Estimated by a model fitted to DFT

compound  theory  remark  work of separation [J/m^2]
TiAl3(001)/Na2Se(110)  ML-estimated r2SCAN+rVV10  this method failed a lab check: work of separation  0.84
GdSb(100)/NbAs(001)  ML-estimated r2SCAN+rVV10  -  2.64
ZrH2(101)/FeAs2(010)  ML-estimated r2SCAN+rVV10  this method failed a lab check: work of separation  1.82
Fm-3m RbI(100) on P4/mbm KAlF4(001)  ML-estimated r2SCAN+rVV10  -  0.24
ilmenite-type CaSnO3(0001)/hexagonal MoTe2(0001)  ML-estimated r2SCAN+rVV10  -  0.35
LuIr2(111)/ilmenite-type CaSnO3(01-12)  ML-estimated r2SCAN+rVV10  this method failed a lab check: work of separation  2.31
P63/mmc AlTi4N3(0001) on P4/nmm LaOBr(001)  ML-estimated r2SCAN+rVV10  this method failed a lab check: work of separation  0.67
Cs2SnCl6(100)/La2SiO5(100)  ML-estimated r2SCAN+rVV10  -  0.35
TaN(11-20) [P-6m2]/Mo(100)  ML-estimated r2SCAN+rVV10  -  4.38
Cd(0001) on Ta-ended 211 MAX-type Ta2AlC(0001)  ML-estimated r2SCAN+rVV10  this method has passed no lab check, and failed one on pairs that react  3.09
I41md TaP(001) on Pm-3n Nb3Pt(110)  ML-estimated r2SCAN+rVV10  -  4.87
I4/mcm Nb5Si3(100) on P4/mmm TiAl(001)  ML-estimated r2SCAN+rVV10  -  4.12
SrPd5(11-21)/Nb3S4(10-10)  ML-estimated r2SCAN+rVV10  -  2.02
TaNi2(112)/YF3(010)  ML-estimated r2SCAN+rVV10  this method failed a lab check: work of separation  0.91
C2/m CuAl(001) on Pm-3m TlCl(100)  ML-estimated r2SCAN+rVV10  this method failed a lab check: work of separation  0.73
NdTe(100)/AuZn(110)  ML-estimated r2SCAN+rVV10  -  1.35
Re(10-11)/fcc Co(110)  ML-estimated r2SCAN+rVV10  -  5.14
ZnO(0001)A/MgPSe3(0001)  ML-estimated r2SCAN+rVV10  -  1.08
PtTe2(0001)/AlB2-type YSi2(11-20)  ML-estimated r2SCAN+rVV10  -  0.77
Fm-3m Pt(100) on P63/mmc SrCuAs(10-10)  ML-estimated r2SCAN+rVV10  this method failed a lab check: work of separation  2.69
LuTaO4(11-1)/Ag3PS4(100)  ML-estimated r2SCAN+rVV10  -  0.59
CoGe2(201)/hexagonal MoS2(0001)  ML-estimated r2SCAN+rVV10  this method failed a lab check: work of separation  0.67
ScSi(111)/MgF2(100)  ML-estimated r2SCAN+rVV10  this method failed a lab check: work of separation  0.66
tetragonal YSi2(103)/TiIr3(100)  ML-estimated r2SCAN+rVV10  -  5.49